Machine-learning estimates, not calculations

Crystal  Functional  Remark  Work of separation W_sep [J/m2]
cubic KBr(100)/tetragonal GeO2(100) stack  ML-predicted r2SCAN+rVV10  -  0.3
δ-NbN(100)/skutterudite IrAs3(100) stack  ML-predicted r2SCAN+rVV10  this method failed a lab check: work of separation  1.4
orthorhombic ZrPtGe(101)/tetragonal Ti4O5(101) stack  ML-predicted r2SCAN+rVV10  -  3.4
monoclinic ScNbO4(11-1)/monoclinic SrBi2O4(100) stack  ML-predicted r2SCAN+rVV10  -  0.5